Surrogate-model predictions

Formula, Symmetry, System, Method, "Association energy (neutral pair from neutral constituents, positive = bound) [eV]"
monoclinic hafnium dioxide, P2_1/c, substitutional Mn on the Hf site paired with a F interstitial, ML-estimated HSE06, 0.79